Machine-learning estimates, not calculations

{"formula": "Pb (001) on a Ti-terminated Mn5Si3-structured Ti5Si3 (10−11) substrate", "xc": "estimated r²SCAN+rVV10", "remark": "this method has passed no lab check, and failed one on pairs that react", "ideal work of separation (W_sep) [J/m²]": 1.9}